Estimates, from a fitted model

For each compound: ML-estimated thermal conductivity κ [W/(cm K)]; ML-estimated melting point T_m [K]
Tm1.92EuSb0.08O4 | 0.025 2237
lithium bismuth oxide Li$_2$Bi$_4$O$_7$ | 0.017 1083
barium titanium telluride BaTiTe$_3$ | 0.0053 1376
Sb$_2$S$_4$O$_{11}$ | 0.022 529
hafnium niobium sulfide HfNb$_2$S$_4$ | 0.033 1929
Rh$_3$P$_2$Se$_2$ | 0.070 1302
Ta2NiS6 | 0.08 1548
Ba$_3$As$_2$S$_8$ | 0.012 1288
Fe$_3$Sn$_2$S$_{1.86}$Se$_{0.14}$ | 0.018 1100
orthorhombic AgPSe (Pnma, No. 62) | 0.0079 934
InAs0.92Sb0.08 | 0.10 1081
Tm$_5$(GeGa)$_2$ | 0.047 1715
LaNiSO | 0.029 1743
indium palladium selenide InPd$_3$Se$_4$ | 0.055 1088
B0.8C0.2N | 0.42 1253
CoTi$_{1.98}$Si$_{0.02}$O$_5$ | 0.030 1779
Cu-Hf compound Cu$_5$Hf | 0.22 1368
TeBr$_2$ (tellurium dibromide) | 0.010 495
trigonal tin indium selenide SnInSe$_3$ (P$\bar{3}$, No. 147) | 0.009 962
As$_{0.4}$P$_{1.6}$SnZn | 0.036 1141
CsDyP$_4$O$_{12}$ | 0.017 1232
Cu$_5$P$_3$O$_{12}$F | 0.026 1278
gadolinium yttrium sulfide GdY$_3$S$_6$ | 0.016 1838
niobium palladium sulfide Nb$_2$PdS$_6$ | 0.13 1448
Mn-Pt compound MnPt$_2$ | 0.51 1947
NiBeAsO$_4$F | 0.047 1486
CeSbSe2S | 0.0061 1303
HfSiS$_4$ | 0.027 1547
cesium gadolinium chloride Cs$_3$GdCl$_6$ | 0.0078 1044
Mn$_2$Fe$_3$Ru$_2$Cl$_3$O$_{11}$ | 0.038 1223
Sr2Al2GeO7 | 0.023 1953
CsLi$_2$SiF$_7$ | 0.010 792